Rough figures, taken from calculations and perturbed at random

c-indium oxide, pair made of substitutional gallium on the indium site and substitutional germanium on the indium site | approximate HSE06 | pair binding energy for neutral defects (energy released on pairing): -0.57 eV
hexagonal gallium nitride, pair made of substitutional sulfur on the nitrogen site and substitutional sulfur on the nitrogen site | approximate HSE06 | pair binding energy for Fermi level at the valence band maximum (energy released on pairing): -0.58 eV
zinc-blende gallium arsenide (F-43m), vacancy-mediated sulfur diffusion on the arsenic sublattice, 2+ charge state | approximate r2SCAN (remark: The guest and the vacancy have formal charges of one sign, so they may repel, and be kept together only by the definition) | 3D migration barrier: 2.08 eV
α-alumina (R-3c), pair made of substitutional zinc on the aluminum site and an aluminum vacancy | approximate HSE06 (remark: Zn_Al–v_Al(0) can rearrange into a lower defect; Zn_Al–v_Al can rearrange into a lower defect; the host may rearrange around v_Al(+1); v_Al can rearrange into a lower defect) | pair binding energy for Zn_Al′ + V_Al^{•} ⇌ (Zn_Al–V_Al)^{×} (energy released on pairing): 0.5 eV
monoclinic hafnium oxide, pair made of substitutional lanthanum on the hafnium site and substitutional sulfur on the oxygen site | approximate HSE06 (remark: a level of La_Hf–S_O may be missing) | pair binding energy for Fermi level in the middle of the gap (energy released on pairing): 0.58 eV
rutile SnO2 (P42/mnm), N on O's site next to N on O's site | approximate HSE06 | (−/2−) defect level above the top of the valence band: 3 eV
rock-salt magnesium oxide, pair made of substitutional gallium on the magnesium site and an oxygen vacancy | approximate HSE06 | (+/0) defect level above the top of the valence band: 5.5 eV
alpha-quartz silica (P3221), pair made of substitutional carbon on the oxygen site and potassium at an interstitial site | approximate HSE06 (remark: the host may rearrange around K_i(-1)) | pair binding energy for Fermi level at the conduction band minimum (energy released on pairing): 1.01 eV
HZO (Pc), pair made of substitutional carbon on the oxygen site and hydrogen at an interstitial site, ordered arrangement of the alloy atoms | approximate HSE06 | (−/3−) defect level above the top of the valence band: 4.74 eV
rutile germanium dioxide (P42/mnm), Cr_i diffusion, 3+ charge state, unpaired electrons: 3 | approximate r2SCAN | E_mig along [1 0 0]: 1.86 eV
4H-silicon carbide, pair made of substitutional scandium on the silicon site and substitutional vanadium on the silicon site | approximate HSE06 | pair binding energy for Sc_Si′ + vanadium_Si^{×} ⇌ (Sc_Si–vanadium_Si)′ (energy released on pairing): 0.16 eV
h-BN (P63/mmc), Be on B's site next to Mg on B's site | approximate HSE06 (remark: Be_B–Mg_B(+2) can rearrange into a lower defect) | pair binding energy for Be_B^{×} + Mg_B^{•} + h⁺ ⇌ (Be_B–Mg_B)^{••} (energy released on pairing): 1.19 eV
diamond cubic silicon, pair made of a substitutional zinc impurity and hydrogen at an interstitial site | approximate HSE06 | pair binding energy for Fermi level in the middle of the gap (energy released on pairing): 1.96 eV
wurtzite beryllium oxide (P63mc), In_i diffusion, 1+ charge state | approximate HSE06 | 3D migration barrier: 2.28 eV
zinc-blende SiGe, pair made of substitutional boron on the silicon site and a germanium vacancy, ordered arrangement of the alloy atoms | approximate HSE06 (remark: B_Si–v_Ge(0) can rearrange into a lower defect; B_Si–v_Ge(-1) can rearrange into a lower defect) | (0/−) defect level above the top of the valence band: 0.98 eV
zirconium silicate (I41/amd), pair made of substitutional nitrogen on the oxygen site and substitutional nitrogen on the oxygen site | approximate HSE06 | (+/0) defect level above the top of the valence band: 2.12 eV